Source of all values: a machine-learned model estimating the named method's output, not calculations or measurements. Some random noise has been added.

If ML-HSE06 is used for a complex of Sb occupying one P site and a vacant In site at nearest-neighbour separation in zinc-blende InP, the resulting pair dissociation energy (energy needed to split the neutral pair into isolated neutral defects) is 1.2 eV.
For the binding energy (cost of moving the two defects far apart, all species neutral) of one In atom in place of a host Ge atom directly beside one Au atom in place of a host Si atom in SiGe, ordered as zinc blende (the real alloy is random), ML-HSE06 yields about 0.53 eV.
ML-HSE06 | a defect pair in ZnSe with an extra W atom between lattice sites next to an interstitial Ti atom | pair dissociation energy (energy needed to split the neutral pair into isolated neutral defects) | 2.08 eV
As for the Cr_i defect at the junction of Y3Si5 (AlB2 type with ordered vacancies) and SiGe(110) (remark: an idealized interface), the dopant segregation energy (best interface site relative to the semiconductor interior, negative if the interface is preferred) with ML-r2SCAN comes out at -2.0 eV.
If ML-r2SCAN is used for an interstitial Al atom at the buried interface of Re-covered Si(110) (remark: an idealized interface), the resulting segregation energy (minimum dopant energy over interface sites minus its energy within the semiconductor) is about -2.0 eV.
In the ML-HSE06 description of In occupying one Si site and an interstitial B atom in adjacent positions in the Si (Fd-3m) lattice, the binding energy (cost of moving the two defects far apart, all species neutral) is about 2.02 eV.
For Pd at a site normally held by Sn as a nearest neighbour of one Cl atom in place of a host O atom in SnO (P4/nmm), the pairing energy (isolated neutral defects minus neutral pair, positive if bound) at the ML-HSE06 level of theory is 2.06 eV.
Note that the ML-HSE06 pair binding energy for the nearest-neighbour configuration of Ge substituting for Si and the W_i defect in 3C-SiC (remark: all defects neutral) is 0.5 eV.
ML-r2SCAN separation energy per unit area (after relaxation, impurity kept on the side that minimizes the energy) for the AgMg(110)/ZrO2(111) (baddeleyite structure) boundary decorated with B at 14.2 atoms per nm² (remark: not checked against measurements): 0.8 J/m2.
